ML estimates for possibly hypothetical materials:

Crystal	Method	Interface energy E_int [J/m²]
TiFe/GaAs(110)	ML-DFT (r2SCAN)	0.82
MoNi3/CdTe(001)	ML-DFT (r2SCAN)	1.13
ZrAg/AlGaSb2(110)	ML-DFT (r2SCAN)	-0.16
ScGa/In2AsP(110)	ML-DFT (r2SCAN)	-0.70
Ta5Si3/BAs(110)	ML-DFT (r2SCAN)	1.70
Nb2AlC/CdTe(110)	ML-DFT (r2SCAN)	0.65
Pt2Ge/ZnTe(110)	ML-DFT (r2SCAN)	0.75
Zr5Si3/GaN(10-10)	ML-DFT (r2SCAN)	0.70